* CsCaFeCu2Cl9 [Pna21]: ML-r²SCAN+rVV10 effective mass of electrons 12.1 m_e
* Rb2ZnSnTe4 [I-42m]: ML-r²SCAN+rVV10 effective mass of electrons 0.34 m_e